Estimates for ideal, clean interfaces

compound & theory & remark & work of separation [J/m²] \\
\hline
C15 NdMg$_{2}$(110) on a hexagonal TaB$_{2}$(10$\bar{1}$1) substrate & surrogate r2SCAN+rVV10 & - & 2.63 \\
tetragonal FeNi(001) on a tetragonal Ba$_{3}$SiO$_{5}$(112) substrate & surrogate r2SCAN+rVV10 & this method failed a lab check: work of separation & 0.39 \\
orthorhombic PdGe(101) on a cubic FeNi$_{3}$(100) substrate & surrogate r2SCAN+rVV10 & - & 3.87 \\
fcc Al(111) on a cubic NaBr(110) substrate & surrogate r2SCAN+rVV10 & this method failed a lab check: work of separation & 0.29 \\
bcc K(100) on an ilmenite-type CaSnO$_{3}$(10$\bar{1}$4) substrate & surrogate r2SCAN+rVV10 & this method failed a lab check: work of separation & 0.86 \\
tetragonal HfO$_{2}$(001) on a monoclinic HfZrO$_{4}$(001) [ferroelectric hafnia (100)] substrate & surrogate r2SCAN+rVV10 & - & 3.55 \\
cubic Cu$_{3}$Au(110) on an orthorhombic SrBi$_{2}$Ta$_{2}$O$_{9}$(100) substrate & surrogate r2SCAN+rVV10 & this method failed a lab check: work of separation & 1.31 \\
cubic V$_{3}$Sb(100) on a tetragonal Ti$_{5}$Se$_{4}$(110) substrate & surrogate r2SCAN+rVV10 & - & 1.77 \\
cubic RuAl(110) on a cubic GeTe(110) substrate & surrogate r2SCAN+rVV10 & this method failed a lab check: work of separation & 2.81 \\
I4/mmm MoSi2(001) on P-3m1 BaMg2Bi2(10-11) & surrogate r2SCAN+rVV10 & this method failed a lab check: work of separation & 1 \\
L10 MnPt(101) on an orthorhombic Cu$_{2}$SnTe$_{3}$(121) substrate & surrogate r2SCAN+rVV10 & - & 1.66 \\
hexagonal Tm(0001) on a cubic TmAu(111) substrate & surrogate r2SCAN+rVV10 & - & 2.67 \\
rock-salt TbTe(100) on a tetragonal CsAgO(110) substrate & surrogate r2SCAN+rVV10 & this method failed a lab check: work of separation & 0.56 \\
rock-salt InTe(110) on an orthorhombic Mo$_{2}$C(101) substrate & surrogate r2SCAN+rVV10 & - & 2.24 \\
Heusler Co$_{2}$MnSn(100) on a hexagonal AlN(10$\bar{1}$0) substrate & surrogate r2SCAN+rVV10 & this method failed a lab check: work of separation & 2.8 \\
bcc Na(100) on a cubic NaCl(100) substrate & surrogate r2SCAN+rVV10 & this method failed a lab check: work of separation & 0.14 \\